Estimated by a model fitted to DFT

Formula & System & Functional & Remark & Result \\
\hline
cubic Y2O3 & Zn substituting for Y next to the Zn_Y substitutional defect & surrogate HSE06 & shallow levels aren't counted & thermodynamic -2/-4 level above the valence band 5.53 eV \\
bromellite (BeO) & N_O substitution paired with niobium in place of one beryllium atom & ML-predicted HSE06 & shallow levels aren't counted & transition level for -2/-3 relative to the VBM 9.5 eV \\
Hf0.5Zr0.5O2 in hafnia's polar orthorhombic form, with Hf and Zr in alternate (001) planes & P on the O sublattice and substitutional Be on the Zr site on neighbouring sites & estimated HSE06 & - & complex binding energy, Be_Zr(-2) + P_O(+5) → Be_Zr–P_O(+3) 4.78 eV \\
wurtzite GaN & single Zr atom replacing Ga as a nearest neighbour of a single N interstitial & ML-HSE06 & - & E_B (neutral) 2.11 eV \\
β-Si3N4 & complex of Ga occupying one Si site and a vacancy on the N sublattice at nearest-neighbour separation & surrogate HSE06 & shallow levels aren't counted & ε(+2/0) above the valence band maximum 0.97 eV \\
4H-SiC & Ti atom occupying a Si site beside Cl replacing a C atom & estimated HSE06 & shallow levels aren't counted & +2/+1 thermodynamic level (from VBM) 2.09 eV \\
ZrO2 & Co_i, q = 0, monoclinic & surrogate r2SCAN & - & migration barrier 2.09 eV \\
quartz-type GeO2 & Si_O-Sr_Ge pair & ML-HSE06 & - & binding energy at E_F = the host's own trapped hole's level 3.43 eV \\